| compound | symmetry | system | method | remark | result |
|---|---|---|---|---|---|
| CaMoSeO6 | P312, No. 149 | (0001) face, from the bulk band edges | ML-r²SCAN+U | - | ionization energy 5.83 eV |
| CaZrO3/NaNb0.75Sb0.25O3 on SrTiO3(001) | - | - | an ML model of a dielectric-dependent hybrid+SOC | this method failed a lab check | conduction band lineup (NaNb0.75Sb0.25O3 measured from CaZrO3) -2.43 eV |
| PbIn2Te4 | I422, No. 97 | - | ML-HSE06 | - | predicted Eg 1.35 eV |
| CsTl4Cl5 | Immm | (001) surface | ML-r²SCAN+rVV10 | - | ionization energy 5.65 eV |
| Pnma NdRhO3(011) on Fddd Sc2S3(001) | - | - | ML-r²SCAN+rVV10 with HSE06 band edges | 4f levels left out | valence band lineup (NdRhO3 measured from Sc2S3) -0.17 eV |
| Ta2BSe2 | R-3m | (01-15) surface | ML-r2SCAN | - | surface energy 0.73 J m⁻² |
| Sc2S3 | P-1, No. 2 | substitutional boron impurity at the sulfur site | ML-r²SCAN with HSE06 band edges | further charges may be stable | trap level Et − Ev (1-/0) 1.38 eV |
| TaAl3 | Ama2 | (010) surface | ML-r2SCAN | - | surface energy 1.88 J m⁻² |
| CsLuS2 | R-3m, No. 166 | - | ML-r²SCAN and r²SCAN+rVV10 | - | static dielectric constant κ 11.4 |
| Nb4Ir5In | P4/mmm, No. 123 | (001) face | ML-r2SCAN | - | E_vac − EF 4.08 eV |
| PbGeO3/NaNb0.75Sb0.25O3 heterojunction, coherently strained to (001)-oriented SrZr0.75Sn0.25O3 | - | - | an ML model of a dielectric-dependent hybrid+SOC | this method failed a lab check | conduction band lineup (NaNb0.75Sb0.25O3 measured from PbGeO3) 1.47 eV |
| glassy S0.7Ge0.11Se0.08Si0.06Sb0.05 | - | - | an ML model of a learned potential | - | density ρ 2.49 g/cm3 |